Approximate values: calculated results with some random noise added.

[approximate hybrid DFT (HSE06)] The complex binding energy (Ge_Y[3−] + V_O[0] → (Ge_Y-V_O)[3−], > 0 is attractive) for a Ge-for-Y substitution adjacent to the O vacancy in cubic Y2O3 (remark: some electrons of Ge_Y(-3) may be the host's own) is about 1.73 eV.
Here the complex binding energy (neutral pair from neutral constituents, > 0 is attractive) for P on Si's site next to Zn on Si's site in diamond cubic Si (Fd-3m) is given by approximate hybrid DFT (HSE06) as 1.85 eV.
For the metastable double acceptor level (1−/2−) below Ec for a hafnium–oxygen divacancy in ordered Hf0.5Zr0.5O2 (Pc, ordered arrangement of the alloy atoms), the approximate hybrid DFT (HSE06) value is 4.2 eV.
The approximate PBE0 complex binding energy (Li_Al[0] + Si_Al[1+] → (Li_Al-Si_Al)[1+], > 0 is attractive) for Li on Al's site next to Si on Al's site in wurtzite AlN (P63mc) is about 1.21 eV.
The approximate hybrid DFT (HSE06) prediction for the highest transition-state energy among solute hops of Cd-vacancy-assisted migration of Cd-site In in zinc-blende CdTe (singly negative) is about 1.44 eV.
